Read every value below as a machine-learned estimate of what the stated method would give, not as a calculation or measurement. Some random noise has been added.

With exchange and correlation described by estimated r2SCAN, the interfacial work of separation (both surfaces relaxed, impurity retained by the one that binds it more strongly) for the Sn(100)-on-TiSi$_{2}$(001) (C54 type) interface carrying 6.8 atoms/nm² of Cl (remark: not checked against measurements) is 0.18 J m⁻².
At the estimated r2SCAN level, the segregation energy per dopant atom for the Bi_Si substitutional defect at an interface site in the Cr$_{3}$Si/SiGe(100) stack (remark: an idealized interface) is -1.1 eV.
For the TaV$_{2}$/Si(110) heterointerface hosting Mn at an interstitial site (remark: an idealized interface), the segregation energy (minimum dopant energy over interface sites minus its energy within the semiconductor) at the estimated r2SCAN level of theory is -4.3 eV.
For the interfacial dopant segregation energy of a single Li interstitial where Sc meets SiGe(110) (remark: an idealized interface), estimated r2SCAN yields -1.2 eV.
The estimated r2SCAN+rVV10 prediction for the relaxed interfacial work of separation of the Ru(0001)-on-TiSi$_{2}$(010) (C54 type) interface carrying a sheet density of 1.4e15 N atoms per cm² (remark: this method has passed no lab check, and failed one on pairs that react) is 1.63 J m⁻².
For the relaxed separation work of Sb(0001) on MnP-structured NiSi(011) with Cr at 0.83 monolayer coverage trapped beneath the film (remark: this method has passed no lab check, and failed one on pairs that react), estimated r2SCAN+rVV10 yields 1.65 J m⁻².
